| formula | symmetry | theory | result |
|---|---|---|---|
| CuGe₂O₅ | C2/c, No. 15 | ML-DFT-HSE06 | electronic dielectric constant 3.69 |
| Mg₂SnO₄ | Pbam, No. 55 | ML-DFT-r2SCAN | electronic part of the relative permittivity at the r²SCAN level 3.42 |